BL CuSe; ML-r2SCAN+rVV10 (remark: this method failed a lab check); separation work 0.37 J/m2
YPd3 on AlSb(001); ML-r2SCAN with HSE06 band edges (remark: this method failed a lab check); n-type SBH 0.9 eV
cubic ScN(100)/tetragonal AgGaS2(110); ML-r2SCAN+rVV10 with HSE06 band edges; VBM of ScN relative to AgGaS2 0.4 eV
Al(Mn) alloy at 850 K; ML-DFT (r2SCAN); free energy of grain boundary segregation -0.1 eV
Ba-B-O-N glass (cation ratio Ba:B = 69:31, N/(N+O) = 0.29); ML-r2SCAN+rVV10 (remark: a learned potential made the glass); formation energy relative to the pure elements -2.4 eV/atom
La3Pb on amorphous ZrO2; ML-DFT (r2SCAN) (remark: a learned potential made the glass; this method failed a lab check); gate electrode EWF 3.5 eV
GaAsO4 (space group C2/m), (20-1) facet, from the bulk band edges; ML-DFT (r2SCAN); E_vac − E_VBM 9.0 eV
MoCaO4 (space group I41/a), neutral V_O, in the oxygen-rich limit; ML-hybrid DFT (HSE06); E_f 5.1 eV
AgLi14NaO8 (space group R-3m), at a temperature of 300 K; ML-DFT (r2SCAN); κL (isotopically pure) 4 W/(m K)
Li3Ca2AsN4 (space group P21); ML-DFT (r2SCAN); ε_elec from r2SCAN 4.8
Cu3Nb2O7 (space group I4/mmm); ML-hybrid DFT (HSE06); enthalpy of formation -1.7 eV/atom
OsK2Rb2O4 (space group C2/m); ML-DFT (r2SCAN); hole effective mass mh* 31 mₑ
Fe–Ni–La glass (55 at.% Fe, 33 at.% Ni and 12 at.% La); ML-DFT (r2SCAN) (remark: a learned potential made the glass); density 7.6 g/cm³
V(110) on GaPO4(01−12) (berlinite structure); ML-r2SCAN+rVV10 with HSE06 band edges; n-type SBH 2.3 eV
Sc0.36Si0.34P0.3Ox glass; ML-DFT (r2SCAN) (remark: a learned potential made the glass); ε(0) 7.3
Ti2WO4(PO4)2 (space group Pbcn); ML-DFT (r2SCAN) (remark: without LO-TO splitting); highest Γ-point phonon frequency 1222 cm-1
TaAs (space group P63/mmc), (11-22) surface; an ML model of the study of adsorption in HSE06 (starting from r2SCAN's structures); adsorption energy E_ads of S at the HSE06 level -2.3 eV
Ca2H4F13As (space group P4322); ML-DFT (r2SCAN); hole effective mass mh* 23 mₑ
cubic AlP(100) covered by cubic CoSi2(111); ML-r2SCAN+rVV10 with HSE06 band edges (remark: this method failed a lab check); n-type SBH 0.9 eV
In4Ga6Yb (space group R-3m); ML-DFT (r2SCAN); predicted E_gap 0.0 eV
Pb3SrS4 (space group Cm); ML-DFT (r2SCAN); incompressibility 42 GPa
PtTbAs (space group Pnma), (101) facet; ML-DFT (r2SCAN); E_vac − EF 3.1 eV
La4CuHg2Ir (space group C2); ML-DFT (r2SCAN); intrinsic resistivity at 300 K 114 μΩ-cm
Pd(Si) alloy at 600 K; ML-DFT (r2SCAN); free energy of grain boundary segregation -0.9 eV